Surrogate-model predictions

1. amorphous Si–Mg–O–N (27.4 at.% Si, 14.1 at.% Mg, 38.1 at.% O and 20.5 at.% N): ML-r²SCAN+rVV10 (remark: a learned potential made the glass) mass per unit volume 2.81 g/cm³
2. amorphous Si70Mo18Mg12 oxide: ML-r²SCAN+rVV10 (remark: a learned potential made the glass) mass per unit volume 2.87 g/cm³
3. amorphous BiZrSbSe (atomic ratio Bi:Zr:Sb:Se = 30:17:36:17): ML-r²SCAN+rVV10 (remark: a learned potential made the glass) mass per unit volume 6.91 g/cm³
4. amorphous Ta19.8Si10.2O70: ML-r²SCAN+rVV10 (remark: a learned potential made the glass) mass per unit volume 5.72 g/cm³
5. amorphous Si60Mn23Mg10Ni7 oxide: ML-r²SCAN+rVV10 (remark: a learned potential made the glass) mass per unit volume 2.99 g/cm³
6. amorphous B16.3Si14.8Al5.9O63: ML-r²SCAN+rVV10 (remark: a learned potential made the glass) mass per unit volume 2.10 g/cm³
7. amorphous GeTeS (atomic ratio Ge:Te:S = 11:37:52): ML-r²SCAN+rVV10 (remark: a learned potential made the glass) mass per unit volume 3.93 g/cm³
8. a-In<sub>2</sub>O<sub>3</sub>-SnO<sub>2</sub>-GeO<sub>2</sub> (molar ratio 51.5:24.2:24.2): ML-r²SCAN+rVV10 (remark: a learned potential made the glass) mass per unit volume 6.48 g/cm³
9. amorphous P43N20Pd26Ti11: ML-r²SCAN (remark: a learned potential made the glass) mass per unit volume 5.16 g/cm³
10. amorphous Si25P4.3Al2Y2O66.7: ML-r²SCAN+rVV10 (remark: a learned potential made the glass) mass per unit volume 2.43 g/cm³
11. amorphous Mg17.1Si9.8In9.8Zn6O57.4: ML-r²SCAN+rVV10 (remark: a learned potential made the glass) mass per unit volume 4.26 g/cm³
12. amorphous Si–P–O–N (28.8 at.% Si, 5.9 at.% P, 50.9 at.% O and 14.4 at.% N): ML-r²SCAN+rVV10 (remark: a learned potential made the glass) mass per unit volume 2.45 g/cm³
13. amorphous Bi21.8La10.5Zn9.6O58.1: ML-r²SCAN+rVV10 (remark: a learned potential made the glass) mass per unit volume 7.34 g/cm³
14. amorphous Zn39Si35Ni26 oxide: ML-r²SCAN+rVV10 (remark: a learned potential made the glass) mass per unit volume 4.09 g/cm³
15. amorphous NbGeSbSe (atomic ratio Nb:Ge:Sb:Se = 76:5:14:5): ML-r²SCAN+rVV10 (remark: a learned potential made the glass) mass per unit volume 7.98 g/cm³
16. amorphous Si20.8Y14Al1.1O64.2: ML-r²SCAN+rVV10 (remark: a learned potential made the glass) mass per unit volume 3.58 g/cm³